Machine-learning estimates, not calculations

HfO2 (Pca21), Y on Hf's site next to interstitial Co by ML-predicted HSE06 (remark: shallow levels aren't counted) => ε(-3/-4) referenced to the valence band edge 5.98 eV
alpha-Al2O3 (R-3c), Be_Al-N_O complex by estimated HSE06 (remark: shallow levels aren't counted) => transition level above valence band (0/-1) 2.22 eV
wurtzite ZnO, interstitial H beside substitutional Ti on the Zn sublattice by ML-HSE06 (remark: shallow levels aren't counted) => ε(+2/+1) above the valence band maximum 2.29 eV
beta-Ga2O3, nearest-neighbor pair of a Fe_Ga substitution and a Fe_Ga substitution by ML-HSE06 (remark: shallow levels aren't counted) => thermodynamic charge transition level (+1/0) from the valence band 0.67 eV
m-ZrO2, sodium at a zirconium site beside molybdenum on the zirconium site by surrogate HSE06 (remark: shallow levels aren't counted) => thermodynamic -3/-4 level above the valence band 5.11 eV
4H-SiC, nearest-neighbor pair of Zn at a Si site and Ga substituting for C by estimated HSE06 (remark: shallow levels aren't counted) => transition level for +2/+1 relative to the VBM 0.04 eV
α-quartz SiO2 (P3_221), scandium substitutional on silicon paired with vanadium at an interstitial site by ML-predicted HSE06 (remark: shallow levels aren't counted) => charge-state transition level (-1/-2) referenced to the VBM 7.59 eV
cubic GaAs, nearest-neighbor pair of interstitial N and a La_Ga substitution by surrogate HSE06 (remark: shallow levels aren't counted) => thermodynamic charge transition level (+1/0) from the valence band 0.37 eV
bixbyite Sc2O3, Al on Sc's site next to Li on Sc's site by ML-estimated HSE06 (remark: shallow levels aren't counted) => (+1/0) level measured from the valence band maximum 0.72 eV
β-Si3N4, complex of Ge replacing a Si atom and Sc replacing a Si atom by ML-estimated HSE06 (remark: shallow levels aren't counted) => +1/0 thermodynamic level (from VBM) 0.05 eV
h-BN (P63/mmc), single Ta atom replacing B paired with the H interstitial at nearest-neighbour distance by ML-HSE06 (remark: shallow levels aren't counted) => transition level above valence band (0/-1) 4.64 eV
crystalline InGaZnO4, with Ga and Zn ordered in rows, Se substituting for O paired with a single La atom replacing In at nearest-neighbour distance by estimated HSE06 (remark: shallow levels aren't counted) => transition level for +4/+2 relative to the VBM 0.29 eV